CaIr0.24Pt0.76O3 | ML-estimated highest Raman-active frequency | 680 cm⁻¹